Output of a DFT surrogate for real and hypothetical materials (not calculations).

At the ML-r2SCAN meta-GGA level, K5NbO5 (C2/c, no. 15) shows a hole mass of 16.9 m_e. According to ML-r²SCAN+U+rVV10, C4H14N2O10S2Nb (P-1, no. 2) has a hole mass of 16.1 m_e. According to ML-r2SCAN meta-GGA, KBP4O12 (Cc, no. 9) has a hole mass of 17.5 m_e. According to ML-r²SCAN+rVV10, Cs3Y2BiSe6 (C2/m) has a hole mass of 1.38 m_e.